Machine-learning estimates, not calculations

We ran surrogate HSE06 on Te(O) diffusing via V(O) in charge state 0 in rhombohedral LiTaO3 and found that its activation energy for migration is 3.55 eV. We ran estimated r2SCAN on interstitially diffusing Cl [+1] in La2O3 in P-3m1 (hexagonal) and found that its migration energy is 1.13 eV. When Mn atom at an interstitial site [+1] in ZnSe in F-43m (zinc-blende) is calculated with ML-predicted HSE06, the hopping barrier for long-range diffusion is 0.47 eV. When Ge atom at an interstitial site in charge state +2 in BeO in P63mc (wurtzite) is calculated with ML-estimated r2SCAN, the migration barrier is 1.4 eV. When vacancy-assisted B on Y sites (with V_Y) in the -3 charge state in YOF (rhombohedral) is calculated with estimated HSE06, the activation energy for migration is 2.39 eV. When N_i(+3) in Al2O3 (θ-phase) is calculated with ML-estimated HSE06, the migration barrier is 1.26 eV. When the O_As-V_As pair [+2] in AlAs (zinc-blende) is calculated with estimated r2SCAN, the activation energy for migration is 2.39 eV. We ran ML-r2SCAN on Y migration by the vacancy mechanism in HfO2 in Pca21 (polar orthorhombic, on Hf's site, paired with a vacancy of Hf, charge -5) and found that its long-range migration barrier is 2.87 eV. We ran surrogate r2SCAN on B migration by the interstitial mechanism in Ga2O3 in C2/m (β-phase, charge -1) and found that its activation energy for migration is 1.59 eV. When Nb migration by the vacancy mechanism in ZnS in F-43m (zinc-blende, on Zn's site, paired with a vacancy of Zn, charge +1) is calculated with surrogate r2SCAN, the hopping barrier for long-range diffusion is 1.75 eV. We ran estimated r2SCAN on the Sn_Si-V_Si pair in the -1 charge state in SiC (4H) and found that its rate-limiting migration barrier is 3.79 eV. We ran ML-r2SCAN on interstitial vanadium diffusion in GaP in F-43m, #216 (zinc-blende, neutral charge state) and found that its migration barrier is 1.17 eV. When diffusing Bi interstitials carrying total charge +3 in germanium is calculated with ML-estimated HSE06, the kinetic barrier to long-range diffusion is 1.47 eV. We ran ML-estimated HSE06 on Ta(Ga) diffusing via V(Ga) with charge -1 in GaAs in F-43m (zinc-blende) and found that its migration barrier is 2.07 eV. We ran ML-estimated r2SCAN on mobile interstitial Mn in charge state +3 in MgO in Fm-3m (rock-salt) and found that its long-range migration barrier is 0.94 eV. When Ag in interstitial configuration with charge 0 in SiGe (ordered zinc-blende) is calculated with ML-r2SCAN, the activation energy for migration is 0.5 eV. We ran surrogate r2SCAN on Sb hopping via vacancies in CoSi2 in Fm-3m (fluorite-type, on Co's site, paired with a vacancy of Co) and found that its activation energy for migration is 3.06 eV. We ran estimated HSE06 on the +4 state of Zr_i in ZnTe (zinc-blende) and found that its diffusion barrier is 1.77 eV. We ran ML-estimated r2SCAN on Ga migration by the interstitial mechanism in SiO2 in P3221 (α-quartz, charge +3) and found that its kinetic barrier to long-range diffusion is 0.19 eV. We ran ML-predicted r2SCAN on migration of interstitial Mn in TiO2 in I41/amd (anatase, charge 0) and found that its diffusion barrier is 0.99 eV. We ran ML-r2SCAN on diffusing Bi interstitials [-1] in Si (diamond-cubic) and found that its migration energy is 1.18 eV. We ran surrogate r2SCAN on Pt_int in the +2 charge state in ZrO2 (tetragonal) and found that its migration barrier is 2.3 eV. We ran surrogate r2SCAN on H_int carrying total charge -1 in ZnO in P63mc (wurtzite) and found that its migration enthalpy is 1.05 eV. We ran ML-estimated r2SCAN on P on the Pt site paired with a Pt vacancy in Pt (fcc) and found that its activation energy for migration is 0.87 eV.